These calculated values have been blurred a little, so none is exact.

The approximate LDA (Quantum ESPRESSO, on a learned potential's structure) functional places the mean segregation energy ΔE_seg per point defect for a (10-12) grain boundary in Ru with interstitial C at site 1 at about -0.23 eV.
If approximate r2SCAN (VASP, on a learned potential's structure, cutoff ev: 450, mesh ang: 32) is used for the Σ5(310) symmetric tilt grain boundary in Ir with S on the large-volume substitutional site, the resulting mean segregation energy ΔE_seg per point defect is about -2.26 eV.
For the mean segregation energy ΔE_seg per point defect for a Σ3(112) grain boundary in Mo with O for its roomy atom, in a 2-fold cell, the approximate r2SCAN (Ansatz, relaxing) value is 0.1 eV.
The mean segregation energy ΔE_seg per point defect that approximate LDA (VASP, on a learned potential's structure, grain ang: 16, mesh ang: 48, relaxed ang: 10) assigns to a Σ11(113) grain boundary in Ir with Si in hole 1 and H for its tight atom is about -0.28 eV.
Method: approximate DFT (r2SCAN); property: mean segregation energy ΔE_seg per point defect; structure: a Σ5(310) grain boundary in cobalt with phosphorus occupying interstice 2 and carbon replacing the host atom at the spacious site; value: -0.53 eV.
Applied to the Cu Σ11(113) grain boundary with Si substituted at the tight site, approximate r2SCAN (Ansatz, relaxing) gives the mean segregation energy ΔE_seg per point defect as about 0.68 eV.
In approximate DFT (r2SCAN), the mean segregation energy ΔE_seg per point defect associated with the C-doped Cu Σ17(410) grain boundary (tight substitutional site) is -0.17 eV.
Approximate r2SCAN (Ansatz, on a learned potential's structure, grain ang: 14, mesh ang: 24) mean segregation energy ΔE_seg per point defect for the Σ3(112) tungsten grain boundary with hydrogen in interstice 3 and silicon replacing the host atom at the tight site: about 0.0 eV.
System: the Ir Σ5(210) grain boundary with S at interstitial site 1; functional: approximate r2SCAN (Ansatz, on a learned potential's structure, mesh ang: 32); mean segregation energy ΔE_seg per point defect: about -2.2 eV.
Question: For the Ir Σ11(113) grain boundary with Si substituted at the tight site, what is the mean segregation energy ΔE_seg per point defect in approximate LDA (VASP, on a learned potential's structure, mesh ang: 32)? Answer: about -0.4 eV.
With approximate LDA (VASP, on a learned potential's structure), the mean segregation energy ΔE_seg per point defect for the C-decorated Σ3(112) boundary in W (interstitial position 1, 2× supercell) is about -1.5 eV.
When a (10-14) grain boundary in Ru with interstitial O at site 1 is treated with approximate DFT (r2SCAN), the mean segregation energy ΔE_seg per point defect is about -2.5 eV.
Checked the approximate HSE06 (Ansatz, on a learned potential's structure, mesh ang: 24) mean segregation energy ΔE_seg per point defect for a Σ27(115) copper grain boundary with sulfur replacing the host atom at the spacious site in a cell enlarged by a factor of 2 and got -0.77 eV.
The entry for a (11-22) grain boundary in Ru with interstitial C at site 1 records the approximate DFT (r2SCAN) mean segregation energy ΔE_seg per point defect as -1.2 eV.
Note that the approximate r2SCAN (VASP, on a learned potential's structure, cutoff ev: 450, mesh ang: 45, semicore: True) mean segregation energy ΔE_seg per point defect for a (10-14) grain boundary in Ru, second form, with its tight atom taken out is about -2.38 eV.
Our approximate LDA (VASP, on a learned potential's structure, mesh ang: 32) estimate of the mean segregation energy ΔE_seg per point defect for a (10-11) grain boundary in Ru with N in hole 2 and C in hole 3 is -0.36 eV.
Within approximate DFT (r2SCAN), the mean segregation energy ΔE_seg per point defect for a Σ5(310) grain boundary in Cu (structure 2) with O at interstitial site 3 comes to about -1.31 eV.
With the approximate r2SCAN (VASP, on a learned potential's structure, cutoff ev: 450, mesh ang: 32, semicore: True) functional, the mean segregation energy ΔE_seg per point defect for a Σ13(134) grain boundary in Mo with O in hole 1 works out to -2.5 eV.
